Estimates, from a fitted model

We note that Zn0.41Ba0.59O has an ML-estimated ε_0 of 13.2.